Crystal & Symmetry & System & Method & Remark & Result \\
\hline
crystalline CuRh on amorphous ZrO2 with 7 O/nm² between them & - & - & ML-r2SCAN & a learned potential made the glass & unrelaxed work of separation 1.98 J/m² \\
Pnnm RuAs2(101) on I-42d CaGeN2(001) & - & - & ML-r2SCAN+rVV10 with HSE06 band edges & - & valence offset (film less substrate) 1.30 eV \\
In7GaO12 & R-3 & evaluated at temperature T = 300 K & ML-r2SCAN & - & isotopically pure lattice thermal conductivity 10.0 W/(m K) \\
(Ag,Ge)O_x-inserted amorphous SiO2/HfO2 (inserted cations: 50% Ag, 50% Ge) & - & - & ML-r2SCAN & a learned potential made the glass; this method failed a lab check; the HfO2 is largely crystalline & threshold shift -0.710 V \\
(101) IrIn3 surface & P4_2/mnm & - & ML-r2SCAN & - & work function 4.21 eV \\
Ta74Sr14B12 glass & - & - & ML-r2SCAN & a learned potential made the glass & formation energy 0.23 eV/atom \\
Li & P6_3/mmc & dilute solid solution of zirconium & ML-r2SCAN & - & heat of solution from its element 1.03 eV \\
Mg6Se5S & C2/m & (131) surface, from the bulk band edges & ML-r2SCAN & - & ionization potential 5.30 eV \\